Estimates for ideal, clean interfaces

Formula & Method & Work of separation [J/m²] \\
\hline
Al4C3 (0001) (R-3m)/Mg4Ta2O9 (0001) (P-3c1) junction & ML-estimated r²SCAN+rVV10 & 0.8 \\
HfH2 (101) (I4/mmm)/V8N (100) (P42/mnm) junction & ML-estimated r²SCAN+rVV10 & 3.6 \\
CdZnTe2 (100) (P-4m2) [zincblende (110)]/FeSi (100) (P213) junction & ML-estimated r²SCAN+rVV10 & 1.2 \\
CoSi (100) (P213)/Nb3Te (110) (Pm-3n) junction & ML-estimated r²SCAN+rVV10 & 4.6 \\